Estimated by a model fitted to DFT

film of Co₂FeAl (100) on TmAu (100)
functional: estimated r2SCAN+rVV10
work of separation: 3.6 J/m²